Machine-learning estimates, not calculations

Crystal, Theory, Remark, Work of separation W_sep [J m⁻²]
SiO2 (100) (P43212) on Ba2Bi2O5 (10-1) (P21/c), ML-estimated r²SCAN+rVV10, -, 1.77
W (110) (Im-3m) on TaBO4 (110) (I41/amd), ML-estimated r²SCAN+rVV10, this method failed a lab check: work of separation, 2.38
P4/mmm FePd(001) on P63/m Si3N4(10-10), ML-estimated r²SCAN+rVV10, this method failed a lab check: work of separation, 3.8
Ag2F (01-11) (P-3m1) on ScF3 (110) (Pm-3m), ML-estimated r²SCAN+rVV10, this method failed a lab check: work of separation, 0.54
AlSb (110) (F-43m) on AgAlTe2 (101) (I-42d), ML-estimated r²SCAN+rVV10, -, 0.64
V (110) (Im-3m) on MnSb (10-10) (P63/mmc), ML-estimated r²SCAN+rVV10, -, 3.39
Co2Si (001) (Pnma) on SnS2 (0001) (P-3m1), ML-estimated r²SCAN+rVV10, this method failed a lab check: work of separation, 1.59
Ti3O (0001) (P-31c) on Rh2P (111) (Fm-3m), ML-estimated r²SCAN+rVV10, -, 4.5
LaRh (010) (Cmcm) on BaMoO3 (100) (Pm-3m), ML-estimated r²SCAN+rVV10, -, 3.14
Fe (110) in contact with rock salt-structured KBr (001), ML-estimated r²SCAN+rVV10, this method failed a lab check: a work of adhesion's change between two substrates, 0.43
Pmn21 TaIrTe4(001) on Pm-3m PdCu3(100), ML-estimated r²SCAN+rVV10, -, 1.25
MoSi2 (001) (I4/mmm) on VB (010) (Cmcm), ML-estimated r²SCAN+rVV10, -, 4.51